Estimated by a model fitted to DFT

According to ML-predicted r2SCAN+rVV10, P63/mmc Tl(10-10) on Cmcm Ta3N5(001) (remark: this method failed a lab check: work of separation) has a work of separation of 0.9 J/m².

At the ML-predicted r2SCAN+rVV10 level, AuSn4(010)/Ca2SnO4(101) (remark: this method failed a lab check: work of separation) shows a work of separation of 0.8 J/m².

At the ML-predicted r2SCAN+rVV10 level, IrO2(110)/BaF2(110) (remark: this method failed a lab check: work of separation) shows a work of separation of 1 J/m².

According to ML-predicted r2SCAN+rVV10, Co2B(101)/SnO2(110) (remark: this method failed a lab check: work of separation) has a work of separation of 1.7 J/m².

At the ML-predicted r2SCAN+rVV10 level, Ni3Se2(10-11)/MgAl2O4(100) (remark: this method failed a lab check: work of separation) shows a work of separation of 1.2 J/m².

At the ML-predicted r2SCAN+rVV10 level, Cmcm ZrTe5(010) on P63/mmc Ta4AlC3(0001) shows a work of separation of 1.8 J/m².

At the ML-predicted r2SCAN+rVV10 level, CaAg(001)/TiIr3(100) shows a work of separation of 3.2 J/m².

According to ML-predicted r2SCAN+rVV10, Bi2O2Te(103)/KMgF3(110) has a work of separation of 0.5 J/m².

At the ML-predicted r2SCAN+rVV10 level, TiSe(10-10)/PtAl(100) shows a work of separation of 1.3 J/m².

At the ML-predicted r2SCAN+rVV10 level, Ag(100)/Ca3PN(100) (remark: this method failed a lab check: work of separation) shows a work of separation of 1.1 J/m².

At the ML-predicted r2SCAN+rVV10 level, LaPd3(111)/Hf2Ge(112) shows a work of separation of 3.3 J/m².

According to ML-predicted r2SCAN+rVV10, TmAu(111)/BaNb4O6(001) has a work of separation of 2.3 J/m².

At the ML-predicted r2SCAN+rVV10 level, W5Si3(100)/HfN(100) shows a work of separation of 2 J/m².

At the ML-predicted r2SCAN+rVV10 level, P63/mcm Zr5Ge3(0001) on I4/mmm La2O2Te(101) (remark: this method failed a lab check: work of separation) shows a work of separation of 1.7 J/m².

According to ML-predicted r2SCAN+rVV10, Sb2Te(0001)/ScSe(100) has a work of separation of 0.7 J/m².

At the ML-predicted r2SCAN+rVV10 level, R-3m CuInO2(11-20) on Pn-3m Ag2O(110) shows a work of separation of 1.6 J/m².